Estimates for ideal, clean interfaces

Compound, Theory, Remark, Work of separation [J m-2]
P63mc GaN(10-10) on P4/nmm LaCuOSe(101), ML-estimated r2SCAN+rVV10, -, 1.09
cubic LiTl (111) on top of cubic GaSb (110), ML-estimated r2SCAN+rVV10, this method failed a lab check: work of separation, 1.05
Pm-3m LaMg(111) on P-3m1 CaMg2As2(0001), ML-estimated r2SCAN+rVV10, this method failed a lab check: work of separation, 1.25
C2/m Nb2Se(001) on C2/m TiO(201), ML-estimated r2SCAN+rVV10, -, 1.68
cubic YPt3 (100) on top of cubic Ag2O (100), ML-estimated r2SCAN+rVV10, this method failed a lab check: work of separation, 3.19
Pm-3n Nb3Sn(100) on Pm-3m Ba3SnO(100), ML-estimated r2SCAN+rVV10, -, 2.22
cubic Fe (110) on top of orthorhombic SrNbO3 (100), ML-estimated r2SCAN+rVV10, -, 2.9
tetragonal BaNb4O6 (001) on top of tetragonal Pt2Si (100), ML-estimated r2SCAN+rVV10, -, 1.33
cubic SmRh (110) on top of monoclinic LaNbO4 (110), ML-estimated r2SCAN+rVV10, this method failed a lab check: work of separation, 1.53
Im-3m Fe(100) on R-3c ScBO3(10-11), ML-estimated r2SCAN+rVV10, this method failed a lab check: work of separation, 0.67
Pm-3m ScPt3(100) on P-3m1 La2O2S(01-11), ML-estimated r2SCAN+rVV10, this method failed a lab check: work of separation, 1.55
Pnnm NiSb2(010) on Cmmm Ta5B6(010), ML-estimated r2SCAN+rVV10, -, 2.35
orthorhombic Y4C5 (100) on top of hexagonal NbAu2 (11-20), ML-estimated r2SCAN+rVV10, -, 2.12
olivine-type BeAl2O4 (100) with a Cd (0001) overlayer, ML-estimated r2SCAN+rVV10, this method failed a lab check: a work of adhesion's change between two substrates, 1.07
rhombohedral perovskite-type LaAlO3 (10−10) with an Al (001) overlayer, ML-estimated r2SCAN+rVV10, this method failed a lab check: a work of adhesion's change between two substrates, 1.01
Pm-3m TiTc(100) on P63mc AlN(10-10), ML-estimated r2SCAN+rVV10, this method failed a lab check: work of separation, 2.64
tetragonal MoO2 (001) on top of cubic Au (111), ML-estimated r2SCAN+rVV10, -, 1.4
tetragonal YSi2 (001) on top of cubic Cu3TaS4 (110), ML-estimated r2SCAN+rVV10, this method failed a lab check: work of separation, 0.94
monoclinic Ta6S (001) on top of orthorhombic FeAs2 (010), ML-estimated r2SCAN+rVV10, this method failed a lab check: work of separation, 3.23
monoclinic Y2MoO6 (100) on top of tetragonal SrWO4 (001), ML-estimated r2SCAN+rVV10, -, 1.17
Im-3m Li(100) on Fm-3m HfN(100), ML-estimated r2SCAN+rVV10, -, 1.53
cubic PbSe (100) on top of cubic C (111), ML-estimated r2SCAN+rVV10, -, 2.34
Pmmn TaNi3(010) on P-3m1 Ni2In3(0001), ML-estimated r2SCAN+rVV10, -, 3.38
Fd-3m Ge(100) on Pnma BaH2(001), ML-estimated r2SCAN+rVV10, -, 1.35